These calculated values have been blurred a little, so none is exact.

For substitutional magnesium on the hafnium site adjacent to substitutional tantalum on the hafnium site in hafnia (No. 29) (remark: some electrons of Mg_Hf–Ta_Hf(-5) may be the host's own; Mg_Hf–Ta_Hf(-5) may not be converged; some electrons of Mg_Hf–Ta_Hf(-6) may be the host's own; Mg_Hf–Ta_Hf(-6) may not be converged), the charge-state transition level (-5/-6) referenced to the VBM at the approximate DFT (r2SCAN) level of theory is about 4.3 eV.
Question: For substitutional strontium on the lanthanum site adjacent to the hydrogen interstitial in A-lanthana (remark: the host may rearrange around Sr_La–H_i(+1)), what is the charge-state transition level (+1/0) referenced to the VBM in approximate PBE0? Answer: 0.36 eV.
For substitutional oxygen on the carbon site adjacent to the hydrogen interstitial in 4H-silicon carbide, the charge-state transition level (+3/+1) referenced to the VBM at the approximate hybrid DFT (HSE06) level of theory is 0.3 eV.
Our approximate PBE0 estimate of the charge-state transition level (+1/0) referenced to the VBM for Sr on Hf's site next to Y on Hf's site in HfO2 (Pca21) (remark: the host may rearrange around Sr_Hf–Y_Hf(+1)) is 1.34 eV.
The approximate DFT (r2SCAN) result for the charge-state transition level (+2/0) referenced to the VBM of the hydrogen interstitial adjacent to the hydrogen interstitial in alpha-stannous oxide is -0.21 eV.
For reference, the approximate hybrid DFT (HSE06) charge-state transition level (+5/+2) referenced to the VBM for substitutional nitrogen on the oxygen site adjacent to the hydrogen interstitial in rutile stannic oxide (remark: N_O–H_i(+5) may not be converged; the host may rearrange around N_O–H_i(+5)) is about 0.23 eV.
The entry for substitutional phosphorus on the nitrogen site adjacent to a nitrogen vacancy in hexagonal gallium(III) nitride records the approximate DFT (r2SCAN) charge-state transition level (+1/0) referenced to the VBM as 2.0 eV.
The approximate hybrid DFT (HSE06) charge-state transition level (-1/-2) referenced to the VBM for substitutional boron on the silicon site adjacent to substitutional carbon on the nitrogen site in β-silicon nitride (No. 176) is about 3.01 eV.
For substitutional nitrogen on the oxygen site adjacent to an oxygen vacancy in zircon-type hafnium orthosilicate, approximate PBE0 gives the charge-state transition level (-1/-3) referenced to the VBM as 7.74 eV.
Note on B on Al's site next to interstitial N in wurtzite AlN (P63mc): charge-state transition level (+1/0) referenced to the VBM with approximate hybrid DFT (HSE06) is 1.25 eV.
